* Ag2GeTe3 (space group #44): ML-r2SCAN, quasi-harmonic to first order r²SCAN orientation-averaged coefficient of linear thermal expansion at 300 K 8 10⁻⁶/K
* Ni3Co2Mn (space group #65): ML-r2SCAN, quasi-harmonic to first order r²SCAN orientation-averaged coefficient of linear thermal expansion at 300 K 11 10⁻⁶/K
* Bi2Ag4NiTb2S11 (space group #139): ML-r2SCAN, quasi-harmonic to first order r²SCAN orientation-averaged coefficient of linear thermal expansion at 300 K 15 10⁻⁶/K
* CoSiO3 (space group Pmma): ML-r2SCAN+U average linear thermal expansion coefficient at 300 K 9 10⁻⁶/K
* TaC (space group P-6m2): ML-r2SCAN, quasi-harmonic to first order r²SCAN orientation-averaged coefficient of linear thermal expansion at 300 K 5 10⁻⁶/K
* Ti3N (space group #115): ML-r2SCAN average linear thermal expansion coefficient at 300 K 6 10⁻⁶/K
* Na4S23 (space group #223): ML-r2SCAN, quasi-harmonic to first order r²SCAN orientation-averaged coefficient of linear thermal expansion at 300 K 31 10⁻⁶/K
* WPbLi3Ba6O12 (space group #225): ML-r2SCAN average linear thermal expansion coefficient at 300 K 16 10⁻⁶/K
* PtPdSn (space group R-3m): ML-r2SCAN, quasi-harmonic to first order r²SCAN orientation-averaged coefficient of linear thermal expansion at 300 K 13 10⁻⁶/K
* TiSnO3 (space group #99): ML-r2SCAN average linear thermal expansion coefficient at 300 K 7 10⁻⁶/K
* ordered In1.75Ga0.25O3 (space group #15): ML-r2SCAN average linear thermal expansion coefficient at 300 K 7 10⁻⁶/K
* InSCl (space group #14): ML-r2SCAN+rVV10, quasi-harmonic to first order r²SCAN orientation-averaged coefficient of linear thermal expansion at 300 K 22 10⁻⁶/K
* Si2C3O10 (space group #1): ML-r2SCAN average linear thermal expansion coefficient at 300 K 10 10⁻⁶/K
* LiLaO2 (space group P21/c): ML-r2SCAN, quasi-harmonic to first order r²SCAN orientation-averaged coefficient of linear thermal expansion at 300 K 14 10⁻⁶/K
* NbCa2C3 (space group #15): ML-r2SCAN average linear thermal expansion coefficient at 300 K 8 10⁻⁶/K
* Au3MnMg2Sb3 (space group #44): ML-r2SCAN, quasi-harmonic to first order r²SCAN orientation-averaged coefficient of linear thermal expansion at 300 K 14 10⁻⁶/K